Machine-learning estimates, not calculations

| formula | functional | remark | work of separation [J/m²] |
|---|---|---|---|
| α-Al(111)/chalcopyrite CuBS$_2$(110) | estimated r2SCAN+rVV10 | this method failed a lab check: work of separation | 0.6 |
| Pnna GeAsSe(001) on Cmcm Ca3VN3(100) | estimated r2SCAN+rVV10 | - | 0.6 |
| hexagonal Ni$_3$N(10$\bar{1}$1)/orthorhombic Mg$_2$SiO$_4$(100) | estimated r2SCAN+rVV10 | this method failed a lab check: work of separation | 1.6 |
| I41/amd Mo2N(101) on P6/mmm TaB2(10-11) | estimated r2SCAN+rVV10 | - | 3.9 |
| orthorhombic SrCaSi(001)/tetragonal SnO$_2$(100) | estimated r2SCAN+rVV10 | - | 2.2 |
| cubic YPd$_3$(111)/monoclinic As$_2$Te$_3$(100) | estimated r2SCAN+rVV10 | this method failed a lab check: work of separation | 1.5 |
| orthorhombic YSi(010)/trigonal Ge$_2$Sb$_2$Te$_5$(0001) | estimated r2SCAN+rVV10 | this method failed a lab check: work of separation | 1.5 |
| stannite Cu$_2$CdGeTe$_4$(103)/hexagonal MoS$_2$(0001) | estimated r2SCAN+rVV10 | - | 0.2 |
| P63/mcm Zr5Al3C(10-10) on I4/mmm WSi2(001) | estimated r2SCAN+rVV10 | - | 3.5 |
| monoclinic ZrTe$_3$(001)/B$_{27}$-TiB(101) | estimated r2SCAN+rVV10 | - | 2.8 |
| cubic Cu$_3$NbS$_4$(110)/cubic ZnSe(110) | estimated r2SCAN+rVV10 | - | 0.7 |
| cubic YPd$_3$(110)/tetragonal MnF$_2$(100) | estimated r2SCAN+rVV10 | this method failed a lab check: work of separation | 1.6 |
| tetragonal WB(112)/rhombohedral NaRhO$_2$(10$\bar{1}$4) | estimated r2SCAN+rVV10 | this method failed a lab check: work of separation | 2.4 |
| Be(0001)/ZnO(11$\bar{2}$0) (wurtzite type) interface | estimated r2SCAN+rVV10 | this method failed a lab check: a work of adhesion's change between two substrates | 1.8 |
| Fm-3m Rh(100) on I4/mcm Zr2Si(001) | estimated r2SCAN+rVV10 | - | 5.4 |
| orthorhombic Zn$_2$SnO$_4$(001) [spinel (100)]/trigonal CuScS$_2$(11$\bar{2}$0) | estimated r2SCAN+rVV10 | - | 1.5 |
| tetragonal CoSn$_2$(101)/tetragonal LaCuOSe(101) | estimated r2SCAN+rVV10 | this method failed a lab check: work of separation | 0.7 |
| P6/mmm TaB2(0001) on P63/m Ba4Ta2O9(0001) | estimated r2SCAN+rVV10 | this method failed a lab check: work of separation | 0.7 |
| Pt(001) on OsO2(110) (rutile structure) | estimated r2SCAN+rVV10 | this method has passed no lab check, and failed one on pairs that react | 2.1 |
| fcc Pd(111)/hexagonal YCu$_5$(11$\bar{2}$1) | estimated r2SCAN+rVV10 | - | 4.1 |
| Ta(110)/SrO(001) (rock salt type) interface | estimated r2SCAN+rVV10 | this method failed a lab check: a work of adhesion's change between two substrates | 1.3 |
| hexagonal Li$_3$As(10$\bar{1}$0)/cubic SrCl$_2$(111) | estimated r2SCAN+rVV10 | - | 0.3 |
| CoAl(110) on LaInO3(100) (orthorhombic perovskite structure) | estimated r2SCAN+rVV10 | this method failed a lab check: a work of adhesion's change between two substrates | 2.1 |
| rhombohedral AgInO$_2$(01$\bar{1}$2)/hexagonal GaN(10$\bar{1}$0) | estimated r2SCAN+rVV10 | - | 1.4 |